| formula | space group | system | theory | remark | ε(0/-) − E_v [eV] |
|---|---|---|---|---|---|
| cubic magnesium telluride (MgTe) | No. 216 | point defect v(Mg) | ML-r²SCAN | further charges may be stable | 1.1 |
| orthorhombic SrCa(CO3)2 | No. 26 | point defect N(O) | ML-r2SCAN with HSE06 band edges | further charges may be stable | 2.9 |